Rough figures, taken from calculations and perturbed at random

crystal  symmetry  case  method  remark  result
HfZrO4  Pc  Ga on Hf's site next to Mg on Hf's site, an ordered alloy  approximate DFT-HSE06  -  binding energy (positive if they attract) (Fermi level at mid-gap) -0.25 eV
Si  -  Au_Si–C_Si pair  approximate DFT-HSE06  at or just beyond a band edge in HSE06  transition level below conduction band (-1/-2) 0.17 eV
sapphire (Al2O3)  -  C_Al–O_i pair  approximate DFT-HSE06  some electrons of C_Al–O_i(-5) may be the host's own; C_Al–O_i(-5) may not be converged  transition level above valence band (-3/-5) 7.4 eV
polar orthorhombic HfO2  -  diffusion of interstitial Fe, net charge 0, unpaired electrons: 2  approximate DFT-r2SCAN  -  migration barrier (along [0 0 1]) 1.3 eV
zinc-blende GaAs  F-43m  N on As's site next to interstitial Li  approximate DFT-HSE06  -  binding energy (positive if they attract) (N_As(0) + Li_i(+1) → N_As–Li_i(+1)) -0.03 eV
monoclinic Ga2O3  -  Fe_Ga–S_O pair  approximate DFT-HSE06  Fe_Ga–S_O(+6) may not be converged; Fe_Ga–S_O(+5) may not be converged; the host may rearrange around Fe_Ga–S_O(+5); the host may rearrange around Fe_Ga–S_O(+6)  transition level above valence band (+6/+5) 0.77 eV
AlN  -  Hf_Al–Ti_Al pair  approximate DFT-HSE06  -  transition level above valence band (+2/+1) 2.36 eV
GaN  -  C_N–Vac_N pair  approximate DFT-HSE06  -  binding energy (positive if they attract) (C_N(-1) + v_N(+1) → C_N–v_N(0)) 0.85 eV
hexagonal BN  -  C_N–O_N pair  approximate DFT-HSE06  at or just beyond a band edge in HSE06  transition level above valence band (0/-1) 5.78 eV
alpha-quartz SiO2  No. 154  F_O–Sn_Si pair  approximate DFT-HSE06  the host may rearrange around F_O–Sn_Si(-1)  binding energy (positive if they attract) (F_O(-1) + Sn_Si(0) → F_O–Sn_Si(-1)) 2.67 eV
monoclinic ZrO2  -  diffusion of interstitial Ge, net charge 0  approximate DFT-HSE06  -  migration barrier (within the (1 0 0) plane) 2.45 eV
rutile SnO2  -  Ga_Sn–Sb_Sn pair  approximate DFT-HSE06  -  binding energy (positive if they attract) (Ga_Sn(+1) + Sb_Sn(+1) → Ga_Sn–Sb_Sn(+2)) -0.18 eV
hexagonal La2O3  -  diffusion of interstitial Co, net charge 0, unpaired electrons: 1  approximate DFT-r2SCAN  -  migration barrier (within the (0 0 1) plane) 0.91 eV
4H-SiC  -  diffusion of interstitial Co, singly positive, unpaired electrons: 2  approximate DFT-r2SCAN  -  migration barrier (within the (0 0 1) plane) 2.22 eV
MgO  -  B_Mg–Ti_Mg pair  approximate DFT-HSE06  B_Mg–Ti_Mg can rearrange into a lower defect  binding energy (positive if they attract) (B_Mg(+1) + Ti_Mg(+1) → B_Mg–Ti_Mg(+2)) 0.1 eV
InP  -  Cd_In–P_In pair  approximate DFT-HSE06  -  binding energy (positive if they attract) (Fermi level at mid-gap) 0.43 eV